Approximate values from a learned model for real and hypothetical materials

formula	symmetry	case	theory	remark	result
MgZnSe$_2$	R3m, no. 160	zinc vacancy diffusion, ion charge: 2, path: the easiest	ML-r2SCAN+rVV10 on a learned potential's paths	-	migration barrier 0.97 eV
cubic argon(100)/hexagonal ruthenium(10$\bar{1}$0) stack	-	-	ML-r2SCAN+rVV10	this method failed a lab check	ideal work of separation 0.38 J m-2
IrCd	Fd-3m	(111) surface	ML-DFT (r2SCAN)	-	r²SCAN ΔE$_{ads}$(H) -0.63 eV
Be2ScCoAl2O8	P21/c	-	ML-r2SCAN+U	-	compression modulus 226 GPa
MgNiIn2	P4/mmm	(111) surface	ML-RPBE	-	E$_{ad}$ of N using RPBE 0.45 eV
a-Ba$_{91}$H$_9$ (mass density 2.246 g cm⁻³)	-	-	ML-r2SCAN+rVV10	a learned potential made the glass	Young's modulus of elasticity 22.4 GPa
Hf2Pd8Si	P-43m	-	ML-DFT (r2SCAN)	-	free-carrier plasma frequency 2.56 eV
Ti$_4$InGaSi$_2$N$_{10}$	P4mm, no. 99	-	ML-DFT (r2SCAN)	-	compression modulus 198 GPa
Zr$_4$CuAl(101)	I422, no. 97	-	ML-DFT (r2SCAN)	-	surface energy 1.82 J m-2
Mg$_2$CdZn$_2$Se$_5$	C2, no. 5	-	ML-DD-r2SCANH with spin-orbit coupling	-	estimated band gap 3.20 eV
AlSbUO6	P312	-	ML-r2SCAN+D4	-	ΔH$_f$ -2.75 eV atom⁻¹
La$_{22}$Ga$_2$Cu$_7$Si$_8$	P4mm, no. 99	-	ML-r2SCAN, quasi-harmonic to first order	-	average linear CTE at 300 K (r2SCAN) 10.8 ppm/°C
AlSb$_{0.125}$As$_{0.875}$–AlP$_{0.4375}$As$_{0.5625}$ heterointerface, strained to InP (001)	-	-	ML-HSE06 + spin-orbit coupling	this method failed a lab check	valence-band edge of AlAs$_{0.875}$Sb$_{0.125}$ above that of AlAs$_{0.5625}$P$_{0.4375}$ 0.24 eV
Ga$_5$Sn$_3$As$_7$S$_3$(201)	Pc, no. 7	-	ML-r2SCAN+rVV10	-	surface energy 0.72 J m-2
Ba$_6$Ti$_{11}$H$_4$Os$_2$O$_{14}$	R$\bar{3}$m, no. 166	neutral missing hydrogen atom, H-rich	ML-DFT (r2SCAN)	-	formation enthalpy 1.07 eV
Sr$_3$Sc$_2$O$_6$	I4/mmm, no. 139	-	ML-DFT (r2SCAN)	-	ε$_∞$ 3.81
KLiNd$_2$Mo$_4$O$_{16}$	C2/c, no. 15	-	ML-DFT (r2SCAN)	-	m$_e$* 8.5 mₑ
NiF$_4$	P2$_1$/c, no. 14	at 300 K	ML-r2SCAN+U+rVV10	-	phonon thermal conductivity of the isotopically pure crystal 3.6 W/(m K)
a-Ta$_{0.68}$Al$_{0.28}$Te$_{0.04}$O$_{2.2}$	-	-	ML-r2SCAN+rVV10	a learned potential made the glass	Young's modulus of elasticity 94 GPa
antimony(01$\bar{1}$2)/1L zirconium triselenide junction	-	-	ML-r2SCAN+rVV10	-	unrelaxed work of adhesion 0.47 J m-2
Sc4MnGa3	R-3m	-	ML-hybrid DFT (HSE06)	-	estimated band gap 0.00 eV
ZnCd$_{24}$Be$_7$O$_{32}$	Cm, no. 8	-	ML-hybrid DFT (HSE06)	-	ΔH$_f$ -1.39 eV atom⁻¹
a-As$_{52}$Ge$_5$Te$_{43}$	-	-	ML-r2SCAN+D3	a learned potential made the glass	formation energy 0.12 eV atom⁻¹
SrRh$_2$Sn	P6$_3$/mmc, no. 194	-	ML-DFT (r2SCAN)	-	free-carrier plasma frequency 3.98 eV